Estimated by a model fitted to DFT

[surrogate HSE06] h-BN (space group P63/mmc), Cl on N's site next to Mo on B's site (remark: shallow levels aren't counted): CBM-referenced depth of ε(+4/+3) = 5.35 eV
[estimated HSE06] silicon, F interstitial next to the Pd_Si substitutional defect (remark: shallow levels aren't counted): transition level below conduction band (0/-1) = 0.27 eV
[surrogate HSE06] bixbyite Y2O3, first-neighbour pair formed by the Li_Y substitutional defect and a single C atom replacing O (remark: shallow levels aren't counted): transition level below conduction band (-3/-4) = 0.74 eV
[ML-predicted HSE06] β-Ga2O3, F at a site normally held by O in the first coordination shell of the Mn-on-Ga substitution (remark: shallow levels aren't counted): E_C − ε(+1/0) = 1.98 eV
[surrogate HSE06] wurtzite GaN (space group P63mc), substitutional Re on the Ga site and substitutional Y on the Ga site side by side (remark: shallow levels aren't counted): CBM-referenced depth of ε(+3/+2) = 2.57 eV
[surrogate HSE06] anatase TiO2, substitutional Mo on the Ti site and the Te-on-O substitution side by side (remark: shallow levels aren't counted): transition level below conduction band (+1/0) = 0.44 eV
[ML-estimated HSE06] zinc-blende CdTe, one B atom in place of a host Cd atom adjacent to a vacant Cd site (remark: shallow levels aren't counted): depth of the +1/-1 level below the CBM = 1.17 eV
[ML-HSE06] ferroelectric orthorhombic HfO2, W on the Hf site beside substitutional O on the Hf sublattice (remark: shallow levels aren't counted): CBM-referenced depth of ε(-6/-8) = 0.48 eV